{"compound": "ZnGaSbTe", "space_group": "R3m", "method": "ML-evGW0", "predicted energy gap [eV]": 1.4}
{"compound": "Ge4 Hf1 Ti1", "space_group": "F222", "method": "ML-hybrid DFT (HSE06)", "predicted energy gap [eV]": 0.0}
{"compound": "Ba1 Ge4 Rh2 S6", "space_group": "Pbca", "method": "ML-hybrid DFT (HSE06)", "predicted energy gap [eV]": 2.1}
{"compound": "As4 Cs2 Ga2 K2 Mg1", "space_group": "Pbcm", "method": "ML-hybrid DFT (HSE06)", "predicted energy gap [eV]": 1.6}
{"compound": "Br1 Ge1 Si1", "space_group": "P63/mmc", "method": "ML-hybrid DFT (HSE06)", "predicted energy gap [eV]": 1.4}
{"compound": "Cl2 I1 Y1", "space_group": "P21/c", "method": "ML-hybrid DFT (HSE06)", "predicted energy gap [eV]": 4.4}
{"compound": "Se2 Tl2 Zn1", "space_group": "Pnnm", "method": "ML-hybrid DFT (HSE06)", "predicted energy gap [eV]": 1.2}
{"compound": "Au2 Er1 Ge2 H1 Ho6 S15", "space_group": "P-1", "method": "ML-DD-r2SCANH", "remark": "4f levels left out", "predicted energy gap [eV]": 3.0}
{"compound": "B2 Cd1 Ge2 O8", "space_group": "P-1", "method": "ML-hybrid DFT (HSE06)", "predicted energy gap [eV]": 4.9}
{"compound": "YZrSiF11", "space_group": "Pm", "method": "ML-hybrid DFT (HSE06)", "predicted energy gap [eV]": 8.5}
{"compound": "Br12 Hg2 Ir1 Rb2 Sn1", "space_group": "C2/c", "method": "ML-hybrid DFT (HSE06)", "predicted energy gap [eV]": 1.2}
{"compound": "Co1 Cs2 Se3", "space_group": "P21/c", "method": "ML-G0W0 with spin-orbit coupling", "predicted energy gap [eV]": 1.4}
{"compound": "Ca1 O11 Sb4", "space_group": "P6322", "method": "ML-hybrid DFT (HSE06)", "predicted energy gap [eV]": 3.3}
{"compound": "Br4 Cs2 Eu1", "space_group": "I4/mmm", "method": "ML-hybrid DFT (HSE06)", "predicted energy gap [eV]": 2.8}
{"compound": "Cd1 Li2 O2", "space_group": "P63/mmc", "method": "ML-hybrid DFT (HSE06)", "predicted energy gap [eV]": 2.7}
{"compound": "Cs4Rb2Ca3H12", "space_group": "Pmc21", "method": "ML-hybrid DFT (HSE06)", "predicted energy gap [eV]": 4.0}
{"compound": "Ag3 Bi3 Sn1 Te8", "space_group": "P-3", "method": "ML-hybrid DFT (HSE06)", "predicted energy gap [eV]": 0.0}
{"compound": "Ac1 O6 Sc1 Ti1", "space_group": "P312", "method": "ML-G0W0 with spin-orbit coupling", "predicted energy gap [eV]": 4.1}
{"compound": "C6H7N3OS", "space_group": "P-1", "method": "ML-hybrid DFT (HSE06)", "predicted energy gap [eV]": 3.7}
{"compound": "GeF2", "space_group": "Pnma", "method": "ML-HSE06+D3", "predicted energy gap [eV]": 5.4}
{"compound": "Bi1 Sc3 Te6", "space_group": "C2/m", "method": "ML-hybrid DFT (HSE06)", "predicted energy gap [eV]": 1.2}
{"compound": "Al2 As4 Sn1 Zn1", "space_group": "Pmn21", "method": "ML-G0W0 with spin-orbit coupling", "predicted energy gap [eV]": 1.6}
{"compound": "Ga3 O6 Sc1", "space_group": "Ia-3", "method": "ML-hybrid DFT (HSE06)", "predicted energy gap [eV]": 4.7}
{"compound": "LaY5Sb6", "space_group": "Pmmn", "method": "ML-hybrid DFT (HSE06)", "predicted energy gap [eV]": 0.0}
{"compound": "In15CrSe16S8", "space_group": "Cm", "method": "ML-hybrid DFT (HSE06)", "predicted energy gap [eV]": 1.9}
{"compound": "Bi2 Ni5 O10 Zr1", "space_group": "Pnma", "method": "ML-hybrid DFT (HSE06)", "predicted energy gap [eV]": 3.1}
{"compound": "In2 La1 Pd1 Rh1", "space_group": "P4/nmm", "method": "ML-hybrid DFT (HSE06)", "predicted energy gap [eV]": 0.0}
{"compound": "H6 Na1 Sr1 Y1", "space_group": "P-6", "method": "ML-hybrid DFT (HSE06)", "predicted energy gap [eV]": 4.2}
{"compound": "B2 Bi1 Cs4 La1 S8", "space_group": "C2/m", "method": "ML-hybrid DFT (HSE06)", "predicted energy gap [eV]": 3.1}
{"compound": "Ca1 Ga1 O6 Sr1 Ta1", "space_group": "F-43m", "method": "ML-PBE0", "predicted energy gap [eV]": 6.6}
{"compound": "C8H15ClN2O", "space_group": "P21", "method": "ML-hybrid DFT (HSE06)", "predicted energy gap [eV]": 6.1}
{"compound": "Ag1 Cl6 Cs1 Sn1", "space_group": "P312", "method": "ML-hybrid DFT (HSE06)", "predicted energy gap [eV]": 3.4}